Surrogate-model predictions

| compound | system | functional | remark | location of ε(+2/+1) above the valence band edge [eV] |
|---|---|---|---|---|
| monoclinic HfO2 | extra, interstitial F atom beside a Cu atom at an interstitial site | estimated HSE06 | shallow levels aren't counted | 0.99 |